Surrogate-model predictions

We ran ML-predicted hybrid DFT (HSE06) on the Pt$_{\mathrm{Si}}$–Mg$_{\mathrm{Si}}$ complex in Si and found that its association energy for Mg$_{\mathrm{Si}}$′ + Pt$_{\mathrm{Si}}^{×}$ -> (Mg$_{\mathrm{Si}}$-Pt$_{\mathrm{Si}}$)′ (positive if bound) is 1.67 eV. When the S$_{\mathrm{C}}$–O$_{\mathrm{C}}$ complex in zinc-blende SiC is calculated with estimated hybrid DFT (HSE06), the association energy for O$_{\mathrm{C}}^{×}$ + S$_{\mathrm{C}}^{••}$ + e⁻ -> (O$_{\mathrm{C}}$-S$_{\mathrm{C}}$)$^{•}$ (positive if bound) is 1 eV. We ran ML-estimated hybrid DFT (HSE06) on the Zr$_{\mathrm{Sr}}$–Cu$_{\mathrm{Ti}}$ complex in tetragonal SrTiO$_{3}$ and found that its association energy for Cu$_{\mathrm{Ti}}^{•}$ + Zr$_{\mathrm{Sr}}^{••}$ -> (Cu$_{\mathrm{Ti}}$-Zr$_{\mathrm{Sr}}$)$^{•••}$ (positive if bound) is 0.22 eV. When the Ta$_{\mathrm{Hf}}$–Fe$_{\mathrm{Hf}}$ complex in baddeleyite-type HfO$_{2}$ is calculated with estimated hybrid DFT (HSE06), the association energy for neutral defects (positive if bound) is 3.74 eV. When the Zr$_{\mathrm{Sc}}$–Ge$_{\mathrm{Sc}}$ complex in cubic Sc$_{2}$O$_{3}$ is calculated with ML-estimated hybrid DFT (HSE06), the association energy for neutral defects (positive if bound) is 2.34 eV. When Sn on Ti's site next to Ta on Ti's site in rutile TiO2 (P42/mnm) is calculated with surrogate hybrid DFT (HSE06), the association energy for Sn$_{\mathrm{Ti}}^{×}$ + Ta$_{\mathrm{Ti}}^{•}$ -> (Sn$_{\mathrm{Ti}}$-Ta$_{\mathrm{Ti}}$)$^{•}$ (positive if bound) is -0.07 eV. We ran ML-hybrid DFT (HSE06) on the La$_{\mathrm{Ga}}$–Cd$_{\mathrm{Ga}}$ complex in Ga1 N1 and found that its association energy for Cd$_{\mathrm{Ga}}$′ + La$_{\mathrm{Ga}}^{×}$ -> (Cd$_{\mathrm{Ga}}$-La$_{\mathrm{Ga}}$)′ (positive if bound) is 0.03 eV. We ran estimated hybrid DFT (HSE06) on the C$_{\mathrm{O}}$–As$_{\mathrm{O}}$ complex in alpha-Al$_{2}$O$_{3}$ and found that its association energy for As$_{\mathrm{O}}^{••}$ + C$_{\mathrm{O}}^{••••••}$ -> (As$_{\mathrm{O}}$-C$_{\mathrm{O}}$)$^{••••••••}$ (positive if bound) is -1.58 eV.